Surrogate-model predictions

Compound & Case & Functional & Remark & Charge-state transition level (+1/-1) referenced to the VBM [eV] \\
\hline
m-zirconium(IV) oxide & complex formed by substitutional Nb on the Zr site and substitutional Mg on the Zr site & ML-predicted HSE06 & shallow levels aren't counted & 1.17 \\